Q: What does ML-r²SCAN+rVV10 give for amorphous Te₉₁Sb₆Se₃ (remark: a learned potential made the glass)?
A: The energy of formation ΔEf is 0.11 eV per atom.